Surrogate-model predictions for real and hypothetical materials:

[ML-r²SCAN] Ag2Th2N2OS in R3m: bulk modulus = 114 GPa
[ML-r²SCAN+rVV10] MnFe2AlTe4 in I-42m: bulk modulus = 42 GPa
[ML-r²SCAN] Rb2KWO3F3 in P2_1/c: bulk modulus = 34 GPa
[ML-r²SCAN] Rh2Si3In2 in C2/m: bulk modulus = 123 GPa
[ML-r²SCAN] NaSrScSi2O7 in P2_1/m: bulk modulus = 104 GPa
[ML-r²SCAN] Hf3IC2Pd2 in P3m1: bulk modulus = 120 GPa
[ML-r²SCAN] Ba2AgGa2 in C2/m: bulk modulus = 29 GPa
[ML-r²SCAN+rVV10] CsK3Br3ClF4 in P2/m: bulk modulus = 23 GPa